NaLi$_{2}$Pt$_{6}$S$_{9}$ [P2$_{1}$/c], Na$_{\mathrm{i}}$ migration, ion charge: 1, path: the easiest / ML-r2SCAN on a learned potential's paths / migration energy: 0.4 eV